ZnAgRaF<sub>7</sub> (space group P2<sub>1</sub>/c) was studied in ML-r²SCAN shifted to the HSE06 gap, where its direct-transition absorption onset at α = 10 × 10⁴ cm⁻¹ equals 2.76 eV.

CsCrN<sub>6</sub>H<sub>18</sub>Br<sub>4</sub>O<sub>8</sub> (space group R-3) was studied in ML-r²SCAN+U+rVV10 shifted to the HSE06 gap, where its direct-transition absorption onset at α = 10 × 10⁴ cm⁻¹ equals 6.34 eV.

Within ML-r²SCAN+rVV10 shifted to the HSE06 gap, FeBi2Te4 (space group I-42m) is found to have a direct-transition absorption onset at α = 10 × 10⁴ cm⁻¹ of 1.60 eV.

Ga<sub>2</sub>MnI<sub>4</sub>Cl<sub>4</sub> (space group C2/m) was studied in ML-r²SCAN+U+rVV10 shifted to the HSE06 gap, where its direct-transition absorption onset at α = 10 × 10⁴ cm⁻¹ equals 4.44 eV.

Ta<sub>2</sub>YO<sub>5</sub>N (space group Pna2<sub>1</sub>) was studied in ML-r²SCAN shifted to the HSE06 gap, where its direct-transition absorption onset at α = 10 × 10⁴ cm⁻¹ equals 4.53 eV.

CaBaSiO<sub>4</sub> (space group P6<sub>3</sub>) was studied in ML-r²SCAN shifted to the HSE06 gap, where its direct-transition absorption onset at α = 10 × 10⁴ cm⁻¹ equals 7.23 eV.

Within ML-r²SCAN shifted to the HSE06 gap, MgInO<sub>5</sub>V (space group P2<sub>1</sub>/c) is found to have a direct-transition absorption onset at α = 10 × 10⁴ cm⁻¹ of 4.97 eV.

Co<sub>2</sub>MgNaRb<sub>2</sub>F<sub>9</sub> (space group Cc) was studied in ML-r²SCAN+U shifted to the HSE06 gap, where its direct-transition absorption onset at α = 10 × 10⁴ cm⁻¹ equals 7.63 eV.